ML estimates for materials that may not exist:

[ML-GW (G0W0@r2SCAN)] Ca7Dy3BPdW13O41 (space group P-1) (remark: 4f levels left out): predicted band gap = 1.7 eV
[ML-HSE06] TlCdBrCl2 (space group P4/mmm): predicted band gap = 3.2 eV